{"formula": "LiBO2", "sg": "R-3c", "case": "(0001) face", "xc": "ML-DFT-r2SCAN", "E_vac − E_VBM [eV]": 6.12}
{"formula": "Ru6Ta5Li", "sg": "Immm", "case": "(112) face", "xc": "ML-r2SCAN+rVV10", "workfunction [eV]": 4.19}
{"formula": "Bi5Y3O12", "sg": "Ia-3d", "xc": "ML-DFT-r2SCAN", "remark": "without LO-TO splitting", "highest Γ-point phonon frequency [cm^-1]": 636}
{"formula": "amorphous LaInGeSi (atomic ratio La:In:Ge:Si = 61:4:6:29)", "xc": "ML-r2SCAN+rVV10", "remark": "a learned potential made the glass", "ΔE_form [eV/atom]": -0.50}